Machine-learning estimates, not calculations

R3̄m Sr₂NI(112̄0) grown on R3̄m CuGaO₂(011̄2) | estimated r2SCAN+rVV10 | work of separation 1.2 J m⁻²
Ag(001) on Mo-ended Mo3Si(001) (A15 structure) | estimated r2SCAN+rVV10 (remark: this method has passed no lab check, and failed one on pairs that react) | work of separation 2.41 J m⁻²
Fm-3m PbTe(111) on R-3m NaHF2(11-20) | estimated r2SCAN+rVV10 | work of separation 0.23 J m⁻²
Pm3̄n W(100) grown on Pm3̄m TiTc(100) | estimated r2SCAN+rVV10 | work of separation 6.05 J m⁻²
P6̄m2 WC(101̄1) grown on Cmce CoGe₂(110) | estimated r2SCAN+rVV10 | work of separation 3.83 J m⁻²
P6₃/mmc Cr₂AlC(0001) grown on Pm3̄m LaCd(111) | estimated r2SCAN+rVV10 | work of separation 3.02 J m⁻²
R3̄c Fe₂O₃(011̄2) grown on R3̄m B₆O(011̄2) | estimated r2SCAN+rVV10 | work of separation 2.83 J m⁻²
Fm3̄m Rh₂P(100) grown on R3̄c LaCuO₃(011̄2) | estimated r2SCAN+rVV10 | work of separation 3.95 J m⁻²
P63/mmc Os(0001) on Pm-3m YB6(111) | estimated r2SCAN+rVV10 | work of separation 3.66 J m⁻²
Pnma TiB(001) grown on I4/mmm Gd₂BiO₂(103) | estimated r2SCAN+rVV10 | work of separation 2.8 J m⁻²
I4̄2d CuInS₂(110) grown on Pnma NdScO₃(100) | estimated r2SCAN+rVV10 | work of separation 1.15 J m⁻²
Cmcm ScSi(001) on R-3m B(01-12) | estimated r2SCAN+rVV10 (remark: this method failed a lab check: work of separation) | work of separation 3.04 J m⁻²